Calculated results with some random noise added

When the N-Ta pair (N(O)–Ta(Zr)) in monoclinic zirconium dioxide (No. 14) is calculated with approximate HSE06 hybrid DFT, the acceptor ionization energy (0/−) is 4.4 eV.
When the Cl-O pair (Cl(O)–O(i)) in sapphire (aluminum oxide) is calculated with approximate HSE06 hybrid DFT (remark: at or just beyond a band edge in HSE06), the (−/3−) CTL below the CBM is 0.09 eV.
When the Ge-H pair (Ge(Y)–H(i)) in C-type yttria is calculated with approximate HSE06 hybrid DFT, the complex binding energy for (Ge(Y)–H(i))[0] formed from Ge(Y)[+] + H(i)[−] (positive = bound) is 0.82 eV.
We ran approximate HSE06 hybrid DFT on the Sn-vacancy pair (Sn(In)–V(In)) in bixbyite indium(III) oxide (remark: the host may rearrange around Sn_In–v_In(+1)) and found that its complex binding energy for Fermi level in the middle of the gap (positive = bound) is 0.53 eV.